Learned estimates of DFT results for real and hypothetical materials (not first-principles results).

With ML-r2SCAN, we obtain for W₂AlSi₃ [P4mm] an enthalpy of formation of -0.26 eV atom⁻¹.
Calculations on Gd₃AgO₆ [P1̄] with ML-r2SCAN yield an enthalpy of formation of -2.85 eV atom⁻¹.
With ML-r2SCAN+rVV10, we obtain for C₁₅H₁₃ClNO₂PSe [P1̄] an enthalpy of formation of -0.16 eV atom⁻¹.
With ML-r2SCAN+rVV10, we obtain for KCl [Fm-3m] an enthalpy of formation of -2.30 eV atom⁻¹.